Surrogate-model predictions

At the ML-estimated r²SCAN+rVV10 level, a nickel(100)/indium antimonide (110) junction (remark: this method failed a lab check: work of separation) shows a work of separation of 2.41 J/m². According to ML-estimated r²SCAN+rVV10, a trinickel phosphide (110)/hexagonal boron nitride (0001) junction (remark: this method failed a lab check: work of separation) has a work of separation of 0.37 J/m².